According to ML-DFT-HSE06, KYHf2Te2O12 (No. 147) has an estimated bandgap of 4.93 eV.

According to ML-HSEsol, Rb16Mg7SnGe8Se32 (No. 1) has an estimated bandgap of 2.54 eV.

At the ML-DFT-HSE06 level, Sc2GaTe (No. 63) shows an estimated bandgap of 0.00 eV.

According to ML-DFT-HSE06, Mn4V6CdSbP13 (No. 25) has an estimated bandgap of 0.00 eV.

At the ML-G0W0 with spin-orbit coupling level, KNa2PtO2 (No. 58) shows an estimated bandgap of 2.48 eV.

At the ML-DFT-HSE06 level, RbCd2Mo6Se9 (No. 148) shows an estimated bandgap of 0.00 eV.

According to ML-DFT-HSE06, C19H13FeNO5 (No. 15) has an estimated bandgap of 2.86 eV.

At the ML-DFT-HSE06 level, H12C9N5ClO2 (No. 1) shows an estimated bandgap of 4.07 eV.

At the ML-DFT-HSE06 level, GaSnSe (No. 164) shows an estimated bandgap of 0.04 eV.

At the ML-HSE06+D3 level, Rb2PbCeSe4 (No. 10) shows an estimated bandgap of 1.16 eV.

According to ML-DFT-HSE06, Ba2SbO2Se2 (No. 139) has an estimated bandgap of 0.00 eV.

According to ML-DFT-HSE06, AsB3S6 (No. 2) has an estimated bandgap of 3.08 eV.

According to ML-DFT-HSE06, MgZrSe3 (No. 182) has an estimated bandgap of 1.26 eV.

According to ML-DFT-HSE06, Sr2Pb3O8 (No. 166) has an estimated bandgap of 2.31 eV.

According to ML-DFT-HSE06, RaNiF4 (No. 140) has an estimated bandgap of 5.45 eV.

According to ML-DFT-HSE06, Li2SrAsH (No. 63) has an estimated bandgap of 1.89 eV.